Estimates for ideal, clean interfaces

| crystal | method | remark | result |
|---|---|---|---|
| Fd-3m Si(110) on R-3m CaCN2(01-12) | ML-predicted r2SCAN+rVV10 | - | work of separation per unit area 1.2 J/m^2 |
| CuAu(101) on a TiN(001) (rock salt structure) substrate | ML-predicted r2SCAN+rVV10 | this method has passed no lab check, and failed one on pairs that react | interface separation energy 1.63 J/m^2 |
| cubic Li(110)/rhombohedral LiNbO3(11-20) junction | ML-predicted r2SCAN+rVV10 | this method failed a lab check: work of separation | work of separation per unit area 1.69 J/m^2 |
| cubic PdCu3(100)/tetragonal NbGa3(112) junction | ML-predicted r2SCAN+rVV10 | - | work of separation per unit area 3.54 J/m^2 |
| tetragonal NbPd3(101)/cubic ZrW2(111) junction | ML-predicted r2SCAN+rVV10 | - | work of separation per unit area 5.46 J/m^2 |
| Ni(001) on a K-terminated KMgF3(001) (cubic perovskite structure) substrate | ML-predicted r2SCAN+rVV10 | this method failed a lab check: a work of adhesion's change between two substrates | interface separation energy 0.36 J/m^2 |
| Cmcm Hf3AlN(001) on P21/c Ba3P14(010) | ML-predicted r2SCAN+rVV10 | this method failed a lab check: work of separation | work of separation per unit area 2.28 J/m^2 |
| trigonal PdTe2(0001)/orthorhombic Sr2GeSe4(100) junction | ML-predicted r2SCAN+rVV10 | this method failed a lab check: work of separation | work of separation per unit area 0.37 J/m^2 |